However they are worded, all statements below give machine-learned estimates of the named method's results, not calculations or measurements. Some random noise has been added.

The surrogate r2SCAN number for the interface segregation energy of an extra Zn atom between lattice sites at the interface between RhGa and Si(111) (remark: an idealized interface) is about -2.23 eV.
The surrogate HSE06 number for the binding energy (cost of moving the two defects far apart, all species neutral) of Zn at an interstitial site adjacent to an extra Na atom between lattice sites in BeO is 1.14 eV.
Surrogate HSE06 puts the pairwise binding energy for Ga on a host lattice site as a nearest neighbour of Sr on the Ge sublattice in Ge (remark: all defects neutral) at 0.57 eV.
When an overlayer of Fe(110) on Sn-ended 211 MAX-type Zr2SnC(0001) with a sheet density of 7.3e14 N atoms per cm² at the buried interface (remark: not checked against measurements) is treated with surrogate r2SCAN, the work of adhesion (energy per area to part the interface into relaxed surfaces, leaving the impurity where the energy is lower) is about 1.07 J/m2.
[surrogate r2SCAN+rVV10] The work of separation (relaxed separated slabs minus the joined interface, per unit area, with the impurity on its preferred side) for the Co(0001)/quartz-type SiO2(0001) junction incorporating H at 4.9 atoms per nm² (remark: this method failed a lab check: a work of adhesion's change between two substrates) is 0.48 J/m2.
Using surrogate r2SCAN, we find that the dopant segregation energy (best interface site relative to the semiconductor interior, negative if the interface is preferred) for substitutional In placed at the Zr (hcp)-on-Si(111) interface (remark: an idealized interface) is -1.6 eV.
Next is an extra Cl atom between lattice sites in the first coordination shell of the Al_i defect in La2O3, where surrogate HSE06 puts the binding energy (neutral pair relative to its separate neutral parts, positive if bound) at 5.0 eV.
As for the K(110)/Ni2Si(100) (Co2Si structure) junction incorporating an amount of Mg equivalent to 2.50 ML (remark: not checked against measurements), the relaxed work of separation with surrogate r2SCAN comes out at 0.5 J/m2.
Going by surrogate HSE06, the pair stabilization energy (energy saved by combining two neutral defects into a neutral complex) for one Na atom in an interstitial position in the first coordination shell of S occupying one O site in bixbyite Y2O3 should be 0.54 eV.
Surrogate HSE06 predicts the total binding energy for a cluster of two As and one Sb substituted next to a vacancy in silicon (remark: all defects neutral) to be about 4.9 eV.
The value we adopt for the surrogate HSE06 pair stabilization energy (energy saved by combining two neutral defects into a neutral complex) of interstitial Zr paired with one Pt atom in place of a host Zn atom at nearest-neighbour distance in ZnS is about 3.7 eV.
Entry for Mg on a host lattice site at the Ta5Si3/Si(111) interface (remark: an idealized interface): surrogate r2SCAN segregation energy (negative when the best interface site is more stable than a site inside the semiconductor) = -2.53 eV.
With the surrogate HSE06 functional, the interstitial trapping energy for a single As4V defect in germanium with the N_i defect attached (remark: all defects neutral) works out to 0.3 eV.
With surrogate HSE06, the binding energy for the nearest-neighbour configuration of one Ga atom in place of a host Si atom and interstitial Cl in Si (Fd-3m) (remark: all defects neutral) is 1.2 eV.
The value we adopt for the surrogate HSE06 neutral-interstitial binding energy of the Hf_i defect added to the Si2V cluster in germanium is 3.5 eV.
For the neutral-pair binding energy (positive when the pair is more stable than its separate neutral parts) of the first-neighbour pair formed by one Co atom adsorbed on the sheet and C occupying one Mo site in monolayer MoTe2, surrogate HSE06 yields 2.50 eV.
We report the surrogate r2SCAN+rVV10 relaxed separation work for the CuPd(110)/X1 oxyorthosilicate-type La2SiO5(-101) junction incorporating 12.4 atoms/nm² of Cl (remark: this method failed a lab check: a work of adhesion's change between two substrates) as about 1.0 J/m².
